crystal  symmetry  case  method  result
RuFr2Cl6  Fm-3m, no. 225  -  ML-r2SCAN+rVV10  predicted least direct gap 0.36 eV
CsNa$_{2}$Be$_{6}$(AlO$_{3}$)$_{5}$  C2  T/K = 300  ML-r²SCAN  median speed (heat carriers) 2.91 km/s
NRe$_{2}$  Cmcm  -  ML-r²SCAN  lowest plasma frequency 4.01 eV
Cs$_{2}$Ca$_{7}$Sb$_{7}$S$_{22}$  Pmmn  -  ML-r²SCAN  predicted least direct gap slope with log volume 1.36 eV
BaCa$_{6}$Sc$_{2}$P$_{8}$  P2$_{1}$3  T/K = 300  ML-r²SCAN  frequency below which heat is carried (50%) 47.1 cm-1
Zn$_{2}$Si$_{3}$O$_{8}$  P4$_{3}$32  -  ML-r²SCAN  distance to the next conduction band 1.35 eV
V3H9FP2O2  P21  -  ML-r2SCAN+rVV10  volume 10.15 Å³ per atom
Rb3NaRe2O9  P63/mmc  -  ML-r2SCAN shifted to the HSE06 gap  onset of direct absorption at 1 per μm 4.04 eV
Li6Ti2Cu3H4I21  Cm  -  ML-r2SCAN+U shifted to the HSE06 gap  efficiency of an ideal solar cell 0.5 μm thick by direct absorption 28.1 %
Y$_{3}$Sc$_{3}$Rh$_{2}$Ir  P$\bar{6}$2m  -  ML-r²SCAN  absorption of a small sphere in water (400 to 700 nm) 14.6 μm²/μm³
Zr$_{4}$SiP  P2$_{1}$/m  -  ML-r²SCAN  permittivity at 633 nm (ε1) 1.4
Pr$_{2}$Pd$_{3}$P$_{5}$  Ibam  -  ML-r²SCAN  permittivity at 633 nm (ε1) 3.7